Approximate values: calculated results with some random noise added.

Based on approximate r²SCAN+rVV10 with HSE06 band edges, the valence-band edge of the film above that of the substrate for the mullite-type Bi2Al4O9(010)/cubic gallium phosphide (110) heterointerface is estimated at -1.75 eV.
We consider R-3m KLaTe2(10-11) on R3c LiNbO3(11-20), for which the approximate r²SCAN+rVV10 with HSE06 band edges valence-band edge of the film above that of the substrate is 3.51 eV.
The predicted valence-band edge of the film above that of the substrate for the trigonal AgScSe2(10-14)/orthorhombic Cd2GeAs4(001) heterointerface, using approximate r²SCAN+rVV10 with HSE06 band edges, is about -0.1 eV.
Q: What is the approximate r²SCAN+rVV10 with HSE06 band edges valence-band edge of the film above that of the substrate for the trigonal zirconium disulfide (0001)/chalcopyrite magnesium germanium phosphide (110) heterointerface? A: about -0.51 eV.
Here the valence-band edge of the film above that of the substrate for the cubic zinc selenide (111)A/rhombohedral bismuth selenide (0001) heterointerface is given by approximate r²SCAN+rVV10 with HSE06 band edges as 0.53 eV.
In this work, the valence-band edge of the film above that of the substrate for the cubic silicon(110)/cubic YNiBi(110) heterointerface at the approximate r²SCAN+rVV10 with HSE06 band edges level is about -0.28 eV.
Entry for the cubic scandium nitride (100)/α-CaF2(111) heterointerface: approximate r²SCAN+rVV10 with HSE06 band edges valence-band edge of the film above that of the substrate = about 5.7 eV.
Note that the approximate r²SCAN+rVV10 with HSE06 band edges valence-band edge of the film above that of the substrate for F-43m GaP(110) on Pnnm CaBr2(110) is about 2.41 eV.
[approximate r²SCAN+rVV10 with HSE06 band edges] The valence-band edge of the film above that of the substrate for the cubic gallium arsenide (110)/tetragonal AgIn5Se8(001) heterointerface is -0.01 eV.
For a system consisting of P4/nmm PrOBr(001) on I4/mmm Sr4P2O(001) (remark: 4f levels left out), the approximate r²SCAN+rVV10 with HSE06 band edges valence-band edge of the film above that of the substrate is -3.75 eV.
For the cubic zinc selenide (100)/orthorhombic barium zinc oxysulfide (010) heterointerface, approximate r²SCAN+rVV10 with HSE06 band edges gives the valence-band edge of the film above that of the substrate as 1.67 eV.
Going by approximate r²SCAN+rVV10 with HSE06 band edges, the valence-band edge of the film above that of the substrate for the scheelite-type CaZnF4(112)/cubic beryllium sulfide (110) heterointerface should be about -3.5 eV.
With the approximate r²SCAN+rVV10 with HSE06 band edges functional, the valence-band edge of the film above that of the substrate for the cubic zinc selenide (110)/orthorhombic calcium titanate (001) heterointerface works out to 2.3 eV.
What does approximate r²SCAN+rVV10 with HSE06 band edges give for the valence-band edge of the film above that of the substrate of the trigonal InSiTe3(0001)/rhombohedral bismuth selenide (0001) heterointerface? about 0.39 eV.
Going by approximate r²SCAN+rVV10 with HSE06 band edges, the valence-band edge of the film above that of the substrate for the cubic barium stannate (100)/monoclinic arsenic triselenide (010) heterointerface should be -1.5 eV.
If you need the valence-band edge of the film above that of the substrate for the antifluorite sodium oxide (110)/pyrochlore-type lanthanum zirconate (110) heterointerface, approximate r²SCAN+rVV10 with HSE06 band edges gives 1.19 eV.
For the hexagonal SrAs(10-10)/rhombohedral boron subphosphide (10-11) heterointerface, the approximate r²SCAN+rVV10 with HSE06 band edges valence-band edge of the film above that of the substrate is about 0.72 eV.
Result for the cubic cadmium telluride (110)/orthorhombic calcium chloride (110) heterointerface, approximate r²SCAN+rVV10 with HSE06 band edges level, valence-band edge of the film above that of the substrate: 2.67 eV.
